Estimates, from a fitted model

# ML-estimated fundamental gap [eV]; ML-estimated high-frequency dielectric constant; ML-estimated bulk modulus [GPa]; ML-estimated enthalpy of formation from the elements [eV/atom]
Cs2AgBiBr1.7I4.3 | 2.00 5.4 19.5 -1.0
MgMo3FeO8 | 1.05 5.6 157 -2.1
Cs2.85Rb0.15O (P63/mcm, no. 193) | 1.86 4.0 7.4 -0.9
KGa(GeSe3)2 | 2.33 5.9 23.9 -0.68
AgTbS2 | 2.24 6.6 64 -1.5
BaCa6Zn2Sb6 | 0.71 10 40.2 -1.0
YCuTeO | 2.16 7.9 79 -2.0
Li3YF5.92Cl0.08 | 10.22 2.1 64 -3.7
Cu2ZnGe0.65Si0.35Se4 (I-42m, no. 121) | 1.46 9 69 -0.46
Na2CdSnS3.9Se0.1 | 2.55 4.2 29.0 -0.9
Sr2BiNbS6 | 1.33 8 46.6 -1.4
Re2Ag2Bi6S5O17 | 1.58 6.1 70 -1.2
Gd0.26Sc1.74Se3 | 1.21 9 64 -1.9
CsPbI1.6Br1.4 | 2.09 4.6 13.6 -1.2
NaF0.05Cl0.95 | 8.37 2.3 25.8 -2.1
GeBiTe3 | 0.15 20 34.9 -0.18
Sn0.9Cd0.1O2 | 3.78 3.9 204 -1.9
BiI0.94Cl0.06O | 1.75 7.4 36.8 -1.0
Ga0.5La0.5N | 2.84 6.8 139 -1.1
In0.08Ga0.92Sb | 0.64 15 55 -0.20
CdSnSe3 | 1.48 8 44.0 -0.51
RbInSi2S6 | 3.08 4.5 24.5 -1.0
Cd0.05Ba0.95Tm2Te4 | 1.43 7.6 41.0 -1.7
Al0.63In0.37P | 2.35 8.0 80 -0.59
Rb0.2Cs0.8NdS2 | 3.58 4.6 41.4 -2.1
Na5AgGe2Se7 | 2.26 4.9 25.3 -0.9
Gd6PdS3O7 | 2.16 5.5 121 -3.2
P0.8As1.2Se5 | 1.86 7.8 14.2 -0.08
Mg2AgInTe4 (I-42m, no. 121) | 1.67 6.4 37.6 -0.64
CsNdGa4Se8 | 2.51 5.9 30.4 -1.1
Sr7Ga4SiSb6As4 | 0.65 10 43.0 -0.8
YbAs2BiO8 (I41/amd, no. 141) | 3.48 3.7 106 -2.1